| Compound | Space group | Case | Theory | Remark | Result |
|---|---|---|---|---|---|
| intermetallic MoMg₂ | Fddd, No. 70 | (011) surface | ML-r2SCAN | - | workfunction 3.63 eV |
| amorphous Ta60Ti30Zr10 oxide | - | - | ML-r2SCAN | a learned potential made the glass | low-frequency dielectric constant 21.9 |
| ScTa₇O₁₉ (scandium tantalum oxide) | P1, No. 1 | temperature: 300 | ML-r2SCAN | - | isotropic average of the lattice thermal conductivity tensor at room temperature without isotopic disorder (phonon Boltzmann equation, r2SCAN meta-GGA) 4.1 W m⁻¹ K⁻¹ |
| amorphous Sb63Al19Zn18 oxide | - | - | ML-r2SCAN+rVV10 | a learned potential made the glass | energy of formation -1.81 eV atom⁻¹ |
| BN₆P₃ | C2, No. 5 | - | ML-HSE06 | - | electronic part of the relative permittivity (ε_el) 4.21 |
| Ca8V15FeSn6O39 | P4/mmm | - | ML-r2SCAN+U | - | electron effective mass 5.7 mₑ |
| BN (boron nitride) | P6₃mc, No. 186 | yttrium substitutional on boron | an ML model of the study of a defect (r2SCAN, against HSE06's band edges) | further charges may be stable | defect formation energy for a midgap Fermi level, minimized over the allowed atomic chemical potentials 6.11 eV |
| Cu₈Si (copper silicide) | I4/mmm, No. 139 | - | ML-r2SCAN, quasi-harmonic to first order | - | mean linear thermal expansion coefficient at room temperature from r2SCAN 15.7 ×10⁻⁶ K⁻¹ |
| TiPd₅Sb (titanium palladium antimonide) | P4/mmm, No. 123 | (001) surface | ML-r2SCAN | - | workfunction 4.94 eV |
| MgO₈PdSr₂U | Fm3̄m, No. 225 | Mg and U on each other's sites, charge: 0 | ML-r2SCAN | - | swap energy ΔE_swap for two nearby atoms 3.70 eV |
| Pnma BiCuS2(001) on F-43m GaN(100), fit 2 | - | - | ML-r2SCAN+rVV10 | this method failed a lab check | work of interfacial separation 2.28 J m-2 |
| Mn₇F₁₈ (manganese fluoride) | P1̄, No. 2 | - | ML-r2SCAN+U | - | electron effective mass 5.2 mₑ |